Rough figures, taken from calculations and perturbed at random.

For reference, the approximate HSE binding energy (positive if they attract) (between neutral defects) for the Sn_{Ge}-Sn_{Ge} complex in zinc-blende SiGe (F4̄3m, ordered alloy) (remark: Sn_Ge–Sn_Ge(0) can rearrange into a lower defect; Sn_Ge(0) can rearrange into a lower defect) is 0.00 eV.
For As on C's site next to a vacancy of C in C (Fd-3m), the approximate HSE transition level below conduction band (0/-1) is 3.8 eV.
For vacancy-mediated silicon diffusion on the germanium sublattice in germanium(IV) oxide (P4₂/mnm, rutile, 4- charge state), the approximate r²SCAN top of the highest hop in which the guest moves is 1.56 eV.
Modelling the γ-KNO₃(112̄0)/tetragonal InGaAs₂(100) [zincblende (110)] heterointerface with approximate r²SCAN+rVV10 with HSE06 band edges, one finds that the conduction offset (film less substrate) is about 1.13 eV.
Approximate r²SCAN migration barrier (within the (0 1 0) plane) for Zr migration by the vacancy mechanism in HfO2 (Pca21, polar orthorhombic, on Hf's site, paired with a vacancy of Hf, charge -4) (remark: The r2SCAN search in 96 sites also met a path whose top is at only about 2.3 eV): about 2.95 eV.
For the binding energy (positive if they attract) (between neutral defects) for the Ti_{Al}-Si_{Al} complex in wurtzite aluminium nitride, the approximate HSE value is about 1.3 eV.
Evaluating the metastable transition level above valence band (0/-1) for the Va_{Sc}-N_{O} complex in cubic scandium sesquioxide with approximate HSE gives 2.91 eV.
The approximate r²SCAN (VASP, relaxed, k points: 3) segregation energy from the bulk for wide sample 4 of the Si/amorphous Ti₀.₅₀Si₀.₅₀ junction with Si replaced by P at site 8 of the film (coordination shell of 4 Ti and 5 Si) is -0.6 eV.
The binding energy (positive if they attract) (Al_Ga(0) + Li_Ga(-2) → Al_Ga–Li_Ga(-2)) for the Li_{Ga}-Al_{Ga} complex in α-gallium mononitride, according to approximate r²SCAN, is 0.16 eV.
Approximate r²SCAN | O in the Co matrix (T = 750 K) | free energy of segregation to grain boundaries | about -0.98 eV
Question: For the AlN/GaN(0001) heterostructure with an interfacial N atom replaced by Sb (impurity sheet density 2.85×10¹⁴ cm⁻²), what is the segregation energy (from the interior of AlN) in approximate HSE? Answer: about -1.90 eV.
For reference, the approximate HSE06 + SOC electron barrier from the first layer into the second for the InAs₀.₃₁₂₅P₀.₆₈₇₅/InP heterojunction, strained to InAs₀.₃₁₂₅P₀.₆₈₇₅ (001) is 0.3 eV.
In the approximate r²SCAN (VASP, on a learned potential's structure, mesh ang: 32) description of the Rh Σ11(113) grain boundary with P substituted at the tight site in a 2-fold supercell, the segregation energy per defect is about -0.26 eV.
Here the transition level above valence band (0/-1) for the N_{Si}-Al_{Si} complex in diamond cubic elemental silicon (Fd3̄m) is given by approximate HSE as 1.12 eV.
This section concerns I41/amd TiO2(101) on F-43m ZnS(110), whose conduction offset (film less substrate) in approximate r²SCAN+rVV10 with HSE06 band edges is -2.16 eV.
Checked the approximate r²SCAN+rVV10 with HSE06 band edges valence offset (film less substrate) for the tetragonal GeO₂(100)/monoclinic Al₂O₃(100) heterointerface and got about -1.3 eV.
